RaPd6Ga4 in P-6m2, No. 187; ML-DFT-r2SCAN; reflectance dip wavelength: 553 nm
Ca3VO4 in R-3m, No. 166, 300 K; ML-r2SCAN+U; volumetric heat capacity at constant volume: 2.7 MJ/(m³ K)
BaSr2In6O12 in P-6; ML-DFT-r2SCAN; maximum thickness-shear electromechanical coupling coefficient k²: 1 %
Fr2TcO3F3 in P-31m; ML-DFT-r2SCAN; net magnetization: 0.00 Bohr magnetons per atom
La5H4MgCl2O5 in P2_1, No. 4; ML-r2SCAN+rVV10 and r2SCAN; maximum thickness-shear electromechanical coupling coefficient k²: 1 %
Sr2LaCeAu2O6 in C222_1, No. 20; ML-r2SCAN+rVV10; predicted Eg^dir: 1.1 eV
BiCr2IrO8 in Cmmm, No. 65; ML-r2SCAN+U; mass density: 7.9 g/cc
Cs2LiVS4 (011) surface in Fddd, No. 70; ML-r2SCAN+rVV10; direction-averaged surface stress (tensile positive): 0.1 N/m
Zr5Al2As in I4/mcm, No. 140; ML-DFT-r2SCAN; reflectance at 550 nm: 47 %
Y2NiAl8 in P4/mmm, No. 123; ML-DFT-r2SCAN; interband ε2 at 0.5 eV: 31
BaBiO(AsO4) in C2/m, No. 12; ML-r2SCAN + spin-orbit coupling; conduction band spin splitting parameter αc: 0.000 eV Å
LaBi6O4(TaO4)4 in P-1, No. 2; ML-DFT-r2SCAN; Poisson's ratio ν: 0.26